Machine-learning estimates, not calculations

Crystal  Method  Ideal work of separation [J m⁻²]
orthorhombic SrNbO3(010) on a hexagonal Os(0001) substrate  surrogate r2SCAN+rVV10  2.91